Approximate values from a learned model for materials that may not exist (not first-principles results)

Compound	Space group	Theory	Bulk modulus B0 [GPa]
Na2HPO3	P21/c	ML-DFT-r2SCAN	39
monoclinic Mo3CuFeGa4C2	No. 6	ML-DFT-r2SCAN	166